Formula & Symmetry & Theory & Average imaginary part of the interband relative permittivity (800–2500 nm) \\
\hline
Ni$_{3}$Bi$_{4}$P$_{3}$ & Cmce, #64 & ML-r2SCAN+rVV10 & 45.3 \\
Ti$_{5}$Ge & P-62m, #189 & ML-r2SCAN & 45.5 \\
La$_{2}$Rh$_{3}$ZnGe$_{4}$ & P-4m2, #115 & ML-r2SCAN & 36.7 \\
CaNi$_{4}$Ga$_{8}$ & I4/mmm, #139 & ML-r2SCAN & 41.4 \\
Hf2VN4 & R3m & ML-r2SCAN & 7.7 \\
Sr$_{2}$Sc$_{2}$P$_{4}$Ir$_{7}$Pt & P4$_{2}$mc, #105 & ML-r2SCAN & 27.6 \\
LaMgMn2Ge2 & P4mm & ML-r2SCAN & 19.7 \\
Y2Zn3Ga5Rh5 & P312 & ML-r2SCAN & 43.3 \\
Rh$_{2}$MnIr & I-4m2, #119 & ML-r2SCAN & 78.7 \\
Sr$_{2}$Ag$_{3}$Ir$_{6}$ & P-62m, #189 & ML-r2SCAN & 35.2 \\
Mg3Mn3Ga4Ru2Rh3Au18 & P4mm & ML-r2SCAN & 47.3 \\
Y$_{3}$Ga$_{6}$Cu$_{3}$NiPd$_{28}$ & P-4m2, #115 & ML-r2SCAN & 45.8 \\
Ca$_{5}$CuSi$_{3}$ & P6$_{3}$/mcm, #193 & ML-r2SCAN & 13.1 \\
Zr2TcRh & Fm-3m & ML-r2SCAN & 49.9 \\
AgIrIn$_{2}$ & Fm-3m, #225 & ML-r2SCAN & 22.3 \\
Ga$_{6}$Al$_{7}$ & R-3m, #166 & ML-r2SCAN & 98.4 \\
SrAu2Si2 & I4/mmm & ML-r2SCAN & 17.7 \\
CAgAl & P2$_{1}$/c, #14 & ML-r2SCAN & 21.0 \\
NiEu$_{2}$Cu$_{2}$O$_{6}$ & C2/c, #15 & ML-r2SCAN+U & 4.3 \\
Cu$_{6}$GaSi$_{2}$ & Immm, #71 & ML-r2SCAN & 46.7 \\
Ti$_{4}$Ni$_{3}$Ru & P4/mmm, #123 & ML-r2SCAN & 35.8 \\
Pt$_{2}$ZrPo & P6$_{3}$/mmc, #194 & ML-r2SCAN & 27.1 \\
NbRu$_{2}$Zn & P4/mmm, #123 & ML-r2SCAN & 20.0 \\
ZrB$_{3}$Ir$_{2}$Rh$_{6}$ & R-3m, #166 & ML-r2SCAN & 48.7 \\